InPSr has a room-temperature ML-estimated Debye temperature of 320 K. As$_{2}$GeV$_{4}$ has a room-temperature ML-estimated Debye temperature of 370 K.